Calculated results with some random noise added

Crystal & Space group & Case & Theory & Remark & Result \\
\hline
α-Al2O3 & - & Mg at a site normally held by Al as a nearest neighbour of C on the O sublattice & approximate HSE06 & C_O–Mg_Al(+5) may not be converged; C_O(+6) may not be converged & equilibrium binding energy at the valence band's top 2.3 eV \\
polar orthorhombic HfO2 & - & vacancy-assisted Si on Hf sites (with V_Hf) in the -4 charge state & approximate HSE06 & - & migration barrier (along [1 0 0]) 3.46 eV \\
β-Si3N4 & P63/m & vacancy of Si next to interstitial O & approximate HSE06 & v_Si–O_i can rearrange into a lower defect; v_Si can rearrange into a lower defect & binding energy (attraction positive) for v_Si(0) + O_i(+1) + 2 h⁺ → v_Si–O_i(+3) 4.53 eV \\
silicon & - & complex of a tin atom occupying a silicon site and a chromium atom at an interstitial site & approximate HSE06 & - & complex binding energy for total charge +1 0.17 eV \\
β-Ga2O3 & - & Li at a Ga site paired with Zn in place of one Ga atom & approximate HSE06 & - & complex binding energy with E_F at the conduction band's bottom -0.85 eV \\
C & - & +1 state of H atom at an interstitial site, diamond-cubic & approximate HSE06 & - & activation energy for migration (in all three dimensions) 0.22 eV \\
cubic InP & F-43m & first-neighbour pair formed by substitutional O on the P site and substitutional N on the P site & approximate HSE06 & - & defect-pair binding energy for N_P(0) + O_P(0) + e⁻ → N_P–O_P(-1) 0.44 eV \\
garnet Y3Al5O12 & - & +4 state of Ru(i), unpaired electrons: 2 & approximate HSE06 & In r2SCAN a form with the displaced host atom further from the guest, or the host further rearranged, lies up to 0.2 eV below the lowest compact form & energy barrier for diffusion (excluding formation) (in all three dimensions) 1.95 eV \\
sinoite (Si2N2O) & - & complex of a vacant oxygen site and a V_Si vacancy & approximate HSE06 & - & energy of the -1/-2 transition above the valence band top 2.83 eV \\
GaN & P63mc & interstitial Br [+1], wurtzite & approximate r2SCAN & In r2SCAN a form with the displaced host atom further from the guest, or the host further rearranged, lies up to 0.2 eV below the lowest compact form & diffusion barrier (within the (0 0 1) plane) 1.13 eV \\
Sc2O3 & - & interstitial Cu, q = +1, bixbyite & approximate r2SCAN & - & long-range migration barrier (in all three dimensions) 0.06 eV \\
antiferrodistortive SrTiO3 & - & one La atom in place of a host Sr atom adjacent to one Nb atom in place of a host Ti atom & approximate HSE06 & sensitive to the host's soft mode; the perfect host can distort, which the reference lacks & binding energy for E_F pinned at mid-gap -0.36 eV \\
α-quartz SiO2 & - & nearest-neighbor pair of a V_Si vacancy and substitutional Zr on the Si sublattice & approximate HSE06 & Zr_Si–v_Si(-2) can rearrange into a lower defect; Zr_Si–v_Si(-2) may not be converged; Zr_Si–v_Si(-4) can rearrange into a lower defect; Zr_Si–v_Si(-4) has rearranged away from the named sites; Zr_Si–v_Si(-4) may not be converged; Zr_Si–v_Si can rearrange into a lower defect & position of the -2/-4 level above the VBM 5.83 eV \\
HfZrO4 & Pc & one H atom in an interstitial position and an interstitial H atom on neighbouring sites, an ordered alloy & approximate HSE06 & - & binding energy evaluated at the conduction band's bottom 0.11 eV \\
bulk hexagonal BN & - & N monovacancy next to Mg at a site normally held by B & approximate HSE06 & - & charge-neutral pair binding energy 6.16 eV \\
zinc-blende GaAs & - & O_As-Sn_Ga complex & approximate HSE06 & - & binding energy for all-neutral constituents 1.51 eV \\
zinc-blende AlAs & - & Zr atom at an interstitial site in charge state +1, unpaired electrons: 3 & approximate r2SCAN & If the spin changes on the way, to 1 unpaired electrons, the barrier in r2SCAN could be as low as 1.82 eV & migration enthalpy (in all three dimensions) 2.57 eV \\
wurtzite BeO & - & N_O + V_O complex with charge +1 & approximate HSE06 & - & kinetic barrier to long-range diffusion (within the (0 0 1) plane) 2.57 eV \\
rock-salt MgO & - & Ga_Mg-V_O pair & approximate HSE06 & - & binding energy (positive if they attract) (between neutral defects) 0.86 eV \\
c-In2O3 & - & zirconium atom occupying an indium site paired with a missing oxygen atom & approximate HSE06 & - & (+2/+1) level measured from the valence band maximum 2.12 eV \\
LaAlO3 & - & Cl(i) [-1], rhombohedral & approximate r2SCAN & The lowest form's or the saddle's largest moves, in the smaller cell and then in HSE06, add up to over 0.8 Å, so HSE06's value is less sure & long-range migration barrier (in all three dimensions) 0.63 eV \\
wurtzite ZnO & P63mc & Li substituting for Zn next to Sn at a Zn site & approximate HSE06 & at or just beyond a band edge in HSE06 & +1/0 transition level relative to the CBM (downward) -0.33 eV \\
monoclinic ZrO2 & - & Ge_Zr-Y_Zr complex & approximate HSE06 & - & pair binding energy (Ge_Zr(+1) + Y_Zr(-1) → Ge_Zr–Y_Zr(0)) 0.22 eV \\
wurtzite AlN & - & complex of a single Al vacancy and a single H interstitial at nearest-neighbour separation & approximate HSE06 & - & distance of the 0/-1 level below the conduction band 3.28 eV \\